Throughout this document, values are a machine-learned model's estimates of what the named functional would produce, not calculations or measurements. Some random noise has been added.

The ML-predicted hybrid DFT (HSE06) value of the E_bind (neutral defects, positive = bound) for interstitial C next to interstitial Cu in diamond-cubic Ge (Fd-3m) is 1.28 eV.
Note that the ML-predicted hybrid DFT (HSE06) binding energy for neutral pair from neutral constituents (positive means attraction) for Br on Ge's site next to Cd on Ge's site in zinc-blende SiGe (F-43m, an ordered alloy) is 2.0 eV.
As for a single In2V defect in diamond cubic Si (Fd-3m) with iron at an interstitial site attached, the neutral-interstitial binding energy with ML-predicted hybrid DFT (HSE06) comes out at 2.1 eV.
For a system consisting of Ru on Ge's site next to interstitial Mn in zinc-blende SiGe (F-43m, an ordered alloy), the ML-predicted hybrid DFT (HSE06) E_b (energy released on pairing) for neutral defects is 2.07 eV.
At the ML-predicted hybrid DFT (HSE06) level, the pairing energy (isolated defects minus complex) for neutral pair from neutral constituents for interstitial Au next to interstitial Pt in zinc-blende SiGe (F-43m, an ordered alloy) is 1.42 eV.
Applied to a chlorine interstitial next to manganese on a lattice site in α-Ge, ML-predicted hybrid DFT (HSE06) gives the binding energy for neutral pair from neutral constituents (isolated defects minus complex) as 0.7 eV.
For the dopant-decorated vacancy Se3V in diamond cubic Si (Fd-3m) with interstitial gold attached, the sequential binding energy (energy with which the preformed neutral cluster holds one further neutral interstitial) at the ML-predicted hybrid DFT (HSE06) level of theory is 2.80 eV.
When Sr on Ge's site next to Zr on Ge's site in diamond-cubic Ge (Fd-3m) is treated with ML-predicted hybrid DFT (HSE06), the binding energy (neutral defects, positive means attraction) is 2.5 eV.
The ML-predicted hybrid DFT (HSE06) prediction for the binding energy (energy released on pairing) for neutral defects of a nearest-neighbor Ta_Si–Hf_i pair in Si-I is about 1.9 eV.
The table lists the ML-predicted hybrid DFT (HSE06) binding energy (positive if they attract) (between neutral defects) for the (Taᵢ + Na_Ge) complex in zinc blende Si₀.₅Ge₀.₅ (an ordered alloy) as 2.5 eV.
Density functional theory with ML-predicted hybrid DFT (HSE06) puts the pairing energy (neutral defects, > 0 is attractive) for the Ta–Nb complex (Ta(i)–Nb(i)) in zinc-blende SiGe (an ordered alloy) at 0.7 eV.
Turning to the S_i defect added to a single P2V defect in α-Ge, the ML-predicted hybrid DFT (HSE06) trap binding energy (last interstitial only, all species neutral, positive if trapped) amounts to 2.8 eV.
Modelling silicon-I containing the carbon interstitial attached to the vacancy-centred Be3V cluster with ML-predicted hybrid DFT (HSE06), one finds that the interstitial detachment energy (cost of moving the added interstitial far from the cluster, all species neutral) is 3.7 eV.
Q: What is the ML-predicted hybrid DFT (HSE06) complex binding energy (neutral defects, positive if bound) for the complex formed by a vanadium interstitial defect and Cl on a lattice site in elemental silicon-I? A: about 2.0 eV.
The ML-predicted hybrid DFT (HSE06) value of the binding energy for neutral defects (energy cost of separating the pair) for the Cu_Ge-Ca_Ge complex in α-germanium is 1.77 eV.
